## KLiH16N6 in #173
ML-r2SCAN+rVV10 results
hole mass: 10.1 m_e

## K3Nb6N11 in #213
ML-r2SCAN results
hole mass: 2.75 m_e

## Li2MnCl4 in #19
ML-r2SCAN+U results
hole mass: 7.6 m_e

## VTa(PO4)2 in P21/m
ML-r2SCAN+U results
hole mass: 11.7 m_e

## ZnBeSeS in Cc, carriers: holes
ML-HSE06 with spin-orbit coupling where it matters, averaged at 300 K, over all directions results
mean hole mass in HSE06: 0.60 mₑ

## Tl4CoP2Cl8 in #2
ML-r2SCAN+rVV10 results
hole mass: 3.4 m_e

## MnSb4Te7 in #164
ML-r2SCAN+rVV10 results
hole mass: 0.236 m_e

## SrZn2O3 in #36
ML-r2SCAN results
hole mass: 2.41 m_e

## Li2MgXeBr6 in #2
ML-r2SCAN+rVV10 results
hole mass: 2.38 m_e

## CdNb2O6 in #20
ML-r2SCAN results
hole mass: 3.8 m_e

## C15H16O2S in P-1
ML-r2SCAN+rVV10 results
hole mass: 9.2 m_e

## NaBW4O14 in #14
ML-r2SCAN results
hole mass: 4.4 m_e

## C13Na13CaKN2O3S in #2
ML-r2SCAN+rVV10 results
hole mass: 7.1 m_e

## TiCu8Si3O16 in #15
ML-r2SCAN+U results
hole mass: 7.5 m_e

## LiCr(TeO3)2 in #122
ML-r2SCAN results
hole mass: 9.3 m_e

## Cs9Pa4V8H9O36 in #15
ML-r2SCAN results
hole mass: 27.8 m_e